Values estimated by a neural network for possibly hypothetical materials (not simulated directly):

ML-r²SCAN+U run on Br12 Mn5 in Ia-3d finished: modulus of elasticity in shear = 10.2 GPa
ML-HSE06 hybrid DFT run on Cs2Sn2O3 in I213 finished: estimated band gap = 2.07 eV
ML-r²SCAN+rVV10 run on Al(111) on Zr-ended Zr2SnC(0001) (211 MAX structure) (remark: this method failed a lab check) finished: interfacial cleavage energy = 3.48 J m-2
ML-HSE06 hybrid DFT run on BaCuSi2P3 in P21/m, O on P's site (remark: further charges may be stable) finished: acceptor ionization energy (0/1-) = 1.06 eV
ML-r²SCAN+rVV10 run on scandium monosilicide (001)/cubic magnesium fluoride (111) interface, fit 2 (remark: this method failed a lab check) finished: work of separation (WoS) = 0.60 J m-2
ML-r2SCAN meta-GGA run on B6 O18 Sr7 Zr1(0001) surface in R-3 finished: ionization energy = 5.02 eV
ML-DFT (PBEsol) run on Zr3CoFe in I4mm finished: B_0 = 136 GPa
ML-r²SCAN+rVV10 run on Fm-3m Pt(111) on Cmc21 Ge2ON2(100) (remark: this method failed a lab check) finished: work of separation (WoS) = 2.76 J m-2